Estimates, from a fitted model

Columns: ML-estimated band gap energy [electronvolts]; ML-estimated total thermal conductivity [W/mK]; ML-estimated bulk modulus [GPa]; ML-estimated mean atomic volume [Å³ per atom]; ML-estimated Debye temperature Θ_D [kelvins]
thallium tin mercury sulfide (Tl2Sn2Hg3S8): 2.1, 0.49, 26, 26.0, 151
strontium erbium sulfide (SrEr2S4): 3.0, 2.0, 70, 23.9, 284
GaAs0.9Sb0.1: 1.1, 14, 72, 23.2, 333
La10S14O [I4_1/acd]: 2.8, 1.4, 76, 24.3, 281
YSPbO: 1.6, 10, 72, 20.6, 208
CsAlZn4Te3Se3: 2.5, 0.9, 36, 28.4, 200
PtSeO: 1.0, 10, 71, 16.14, 236
AgLu0.05Bi0.95SeO: 1.0, 0.56, 74, 19.12, 210
zinc mercury selenide (Zn0.39Hg0.61Se): 0.65, 0.9, 56, 26.0, 177
MnSr(GeN2)2: 2.3, 5.8, 130, 13.54, 454
AsRbP4O13 [P2_12_12_1]: 5.6, 2.2, 42, 13.44, 428
LiSe: 1.5, 1.6, 27, 19.82, 262
strontium tantalum phosphide (Sr2TaP3): 1.1, 2.2, 50, 26.3, 264
Sr3Na0.3Rb0.7TaO6: 4.6, 1.2, 80, 15.94, 353
scandium thallium sulfide (Sc5TlS8) [C2/m]: 1.8, 1.9, 65, 21.6, 339
Al2TlAg2AsSe3: 1.5, 0.51, 44, 23.8, 195
Ba2B0.8Cr0.2NbO6: 2.6, 2.0, 100, 14.08, 388
Rb2Cd3O4: 2.4, 2.6, 61, 17.97, 244
niobium lithium silver sulfide (NbLi0.6Ag0.4S3): 1.0, 1.1, 62, 19.30, 282
K3Tb3Ge7Se20: 2.0, 0.72, 25, 27.5, 184
Gd4Pd(SeO3)4: 2.6, 2.4, 79, 15.20, 297
VBi(WS4)2: 0.9, 2.5, 47, 20.6, 233
Ag1.99Te0.96Se0.04: 0.16, 0.29, 60, 22.9, 151
Sr6Sc3ZnSb5O22: 4.2, 2.0, 140, 12.99, 475